Values estimated by a neural network (not simulated directly):

In0.375Ga0.625As0.3125P0.6875/In0.625Al0.375Sb on GaAs(001) was studied in ML-HSE06 + spin-orbit coupling (remark: this method failed a lab check), where its valence band offset (In₀.₃₇₅Ga₀.₆₂₅As₀.₃₁₂₅P₀.₆₈₇₅ relative to In₀.₆₂₅Al₀.₃₇₅Sb) equals -1.40 eV. the In₀.₀₆₂₅Ga₀.₉₃₇₅As₀.₈₇₅P₀.₁₂₅/MgS heterojunction, coherently strained to (001)-oriented InP was studied in ML-HSE06 + spin-orbit coupling (remark: this method failed a lab check), where its valence band offset (In₀.₀₆₂₅Ga₀.₉₃₇₅As₀.₈₇₅P₀.₁₂₅ relative to MgS) equals 2.36 eV. the InₓGa₁₋ₓN (x = 0.375)/MgₓZn₁₋ₓO (x = 0.375) heterojunction, coherently strained to (0001)-oriented GaN was studied in ML-HSE06 + spin-orbit coupling (remark: this method failed a lab check), where its valence band offset (In₀.₃₇₅Ga₀.₆₂₅N relative to Mg₀.₃₇₅Zn₀.₆₂₅O) equals 0.63 eV. Within ML-HSE06 + spin-orbit coupling, the Zn₀.₇₅Mg₀.₂₅S₀.₄₃₇₅Te₀.₅₆₂₅/GaAs₁₋ₓSbₓ (x = 0.5) heterojunction, coherently strained to (001)-oriented InP (remark: this method failed a lab check) is found to have a valence band offset (Zn₀.₇₅Mg₀.₂₅S₀.₄₃₇₅Te₀.₅₆₂₅ relative to GaAs₀.₅Sb₀.₅) of -0.95 eV. the AlAs₁₋ₓSbₓ (x = 0.5)/InAs₁₋ₓPₓ (x = 0.9375) heterojunction, coherently strained to (001)-oriented InP was studied in ML-HSE06 + spin-orbit coupling (remark: this method failed a lab check), where its valence band offset (AlAs₀.₅Sb₀.₅ relative to InAs₀.₀₆₂₅P₀.₉₃₇₅) equals 0.39 eV. the InAs/In₀.₇₅Al₀.₂₅As₀.₇₅Sb₀.₂₅ heterojunction, coherently strained to (110)-oriented AlSb was studied in ML-HSE06 + spin-orbit coupling (remark: this method failed a lab check), where its valence band offset (InAs relative to In₀.₇₅Al₀.₂₅As₀.₇₅Sb₀.₂₅) equals -0.11 eV. Within ML-HSE06 + spin-orbit coupling, the ZnₓCd₁₋ₓTe (x = 0.0625)/MgSe₁₋ₓTeₓ (x = 0.875) heterojunction, coherently strained to (001)-oriented Hg₀.₁₂₅Cd₀.₈₇₅Te (remark: this method failed a lab check) is found to have a valence band offset (Zn₀.₀₆₂₅Cd₀.₉₃₇₅Te relative to MgSe₀.₁₂₅Te₀.₈₇₅) of 0.66 eV. the In₀.₈₁₂₅Ga₀.₁₈₇₅As₀.₆₈₇₅P₀.₃₁₂₅/Al₀.₂₅Ga₀.₇₅As₀.₃₇₅Sb₀.₆₂₅ heterojunction, coherently strained to (001)-oriented InP was studied in ML-HSE06 + spin-orbit coupling (remark: this method failed a lab check), where its valence band offset (In₀.₈₁₂₅Ga₀.₁₈₇₅As₀.₆₈₇₅P₀.₃₁₂₅ relative to Al₀.₂₅Ga₀.₇₅As₀.₃₇₅Sb₀.₆₂₅) equals -0.49 eV.